Estimates from a network trained on simulations for known or invented materials.

At the ML-hybrid DFT (HSE06) level, amorphous S-As-Sb (39 at.% As and 15 at.% Sb, balance S) (remark: a learned potential made the glass) shows a predicted electronic gap not counting tail states of 2.20 eV.
At the ML-hybrid DFT (HSE06) level, amorphous silicon tantalum aluminum oxide (Ta/(Si+Ta+Al) = 0.34, Al/(Si+Ta+Al) = 0.21) (remark: a learned potential made the glass) shows a predicted band gap (tail states included) of 4.92 eV.
According to ML-DFT (r2SCAN), amorphous SiTaON (32 at.% Si, 2.8 at.% Ta, 53.4 at.% O and 11.7 at.% N) (remark: a learned potential made the glass) has a predicted band gap (tail states included) of 2.87 eV.
At the ML-r²SCAN+D3 level, amorphous Ge31Sb5Te34Se30 (remark: a learned potential made the glass) shows a predicted electronic gap not counting tail states of 1.15 eV.
At the ML-DFT (r2SCAN) level, amorphous S67La29Ti4 oxide (remark: a learned potential made the glass) shows a predicted band gap (tail states included) of 3.57 eV.
At the ML-hybrid DFT (HSE06) level, amorphous Se-Sb-Ge (42 at.% Sb and 14 at.% Ge, balance Se) (remark: a learned potential made the glass) shows a predicted electronic gap not counting tail states of 1.51 eV.
According to ML-hybrid DFT (HSE06), amorphous silicon strontium titanium oxide (Sr/(Si+Sr+Ti) = 0.27, Ti/(Si+Sr+Ti) = 0.22) (remark: a learned potential made the glass) has a predicted band gap (tail states included) of 4.62 eV.
At the ML-hybrid DFT (HSE06) level, amorphous Al48Si34Ta9Y9 oxide (remark: a learned potential made the glass) shows a predicted band gap (tail states included) of 5.37 eV.
At the ML-DFT (r2SCAN) level, amorphous YSiLaON (17.1 at.% Y, 15.9 at.% Si, 5.8 at.% La, 50.7 at.% O and 10.4 at.% N) (remark: a learned potential made the glass) shows a predicted band gap (tail states included) of 3.59 eV.
According to ML-DFT (r2SCAN), amorphous silicon strontium titanium oxide (Sr/(Si+Sr+Ti) = 0.33, Ti/(Si+Sr+Ti) = 0.08) (remark: a learned potential made the glass) has a predicted band gap (tail states included) of 3.43 eV.
According to ML-hybrid DFT (HSE06), amorphous silicon aluminum scandium oxide (Al/(Si+Al+Sc) = 0.24, Sc/(Si+Al+Sc) = 0.1) (remark: a learned potential made the glass) has a predicted band gap (tail states included) of 5.73 eV.
According to ML-DFT (r2SCAN), amorphous silicon magnesium strontium oxide (Mg/(Si+Mg+Sr) = 0.34, Sr/(Si+Mg+Sr) = 0.23) (remark: a learned potential made the glass) has a predicted band gap (tail states included) of 4.24 eV.
According to ML-hybrid DFT (HSE06), amorphous Se-S (11 at.% S, balance Se) (remark: a learned potential made the glass) has a predicted electronic gap not counting tail states of 2.30 eV.
At the ML-hybrid DFT (HSE06) level, amorphous tantalum silicon yttrium oxide (Si/(Ta+Si+Y) = 0.19, Y/(Ta+Si+Y) = 0.15) (remark: a learned potential made the glass) shows a predicted band gap (tail states included) of 4.80 eV.
According to ML-hybrid DFT (HSE06), amorphous Ge-S-Te (29 at.% S and 27 at.% Te, balance Ge) (remark: a learned potential made the glass) has a predicted electronic gap not counting tail states of 1.63 eV.
According to ML-hybrid DFT (HSE06), amorphous S-Sb-Se (22 at.% Sb and 11 at.% Se, balance S) (remark: a learned potential made the glass) has a predicted electronic gap not counting tail states of 1.97 eV.
According to ML-DFT (r2SCAN), amorphous Si42Ta32La26 oxynitride with 40% N (remark: a learned potential made the glass) has a predicted band gap (tail states included) of 2.75 eV.
According to ML-hybrid DFT (HSE06), amorphous silicon aluminum titanium oxide (Al/(Si+Al+Ti) = 0.27, Ti/(Si+Al+Ti) = 0.09) (remark: a learned potential made the glass) has a predicted band gap (tail states included) of 4.62 eV.
According to ML-hybrid DFT (HSE06), amorphous yttrium scandium titanium oxide (Y0.77Sc0.14Ti0.09O1.545) (remark: a learned potential made the glass) has a predicted band gap (tail states included) of 4.65 eV.
At the ML-hybrid DFT (HSE06) level, amorphous silicon yttrium oxide (Si0.88Y0.12O1.94) (remark: a learned potential made the glass) shows a predicted band gap (tail states included) of 6.11 eV.
At the ML-hybrid DFT (HSE06) level, amorphous Ge11Si10Ga4Se75 (remark: a learned potential made the glass) shows a predicted electronic gap not counting tail states of 2.36 eV.
At the ML-hybrid DFT (HSE06) level, amorphous Te-Se-Sb (30 at.% Se and 26 at.% Sb, balance Te) (remark: a learned potential made the glass) shows a predicted electronic gap not counting tail states of 1.23 eV.
According to ML-hybrid DFT (HSE06), amorphous YSiON (21.2 at.% Y, 17.4 at.% Si, 51 at.% O and 10.4 at.% N) (remark: a learned potential made the glass) has a predicted band gap (tail states included) of 4.61 eV.
According to ML-hybrid DFT (HSE06), amorphous silicon aluminum lanthanum oxide (Al/(Si+Al+La) = 0.16, La/(Si+Al+La) = 0.1) (remark: a learned potential made the glass) has a predicted band gap (tail states included) of 5.78 eV.